Calculated results with some random noise added

approximate HSE06 hybrid DFT gives a nearest-neighbor Y_Hf–Sc_Hf pair in m-HfO₂ (remark: the host may rearrange around Sc_Hf–Y_Hf(+2); the host may rearrange around Sc_Hf–Y_Hf(+1)) a (2+/+) level relative to the valence band maximum of 0.2 eV.